Estimates from a network trained on simulations for real and hypothetical materials (not first-principles results)

When BaLaMg17 [R3m] is calculated with ML-DFT-r2SCAN, the bulk modulus K is 35.9 GPa.

When AgHfRuPt [P4mm] is calculated with ML-DFT-r2SCAN, the bulk modulus K is 185 GPa.

When Si8B3As16C9 [R3m] is calculated with ML-DFT-r2SCAN, the bulk modulus K is 73 GPa.

We ran ML-DFT-PBEsol on PtPdSi [F-43m] and found that its bulk modulus K is 208 GPa.

We ran ML-DFT-r2SCAN on Cs3AcAs2O6 [P-1] and found that its bulk modulus K is 29.5 GPa.

We ran ML-r²SCAN+U on CdMgAs2O7 [P21/c] and found that its bulk modulus K is 88 GPa.

We ran ML-DFT-r2SCAN on BaCaTi2O6 [Pmc21] and found that its bulk modulus K is 143 GPa.

When GdY3Fe4O12 [Pm] is calculated with ML-r²SCAN+U, the bulk modulus K is 192 GPa.

When LaScBi2O6 [P2/c] is calculated with ML-r²SCAN+rVV10, the bulk modulus K is 87 GPa.

When SrIn2Ge [P21/m] is calculated with ML-DFT-r2SCAN, the bulk modulus K is 41.5 GPa.

When Y5Ga2Si2Ni2Ge [P-4] is calculated with ML-DFT-r2SCAN, the bulk modulus K is 87 GPa.

When Ti2SnS [R3m] is calculated with ML-r²SCAN+rVV10, the bulk modulus K is 116 GPa.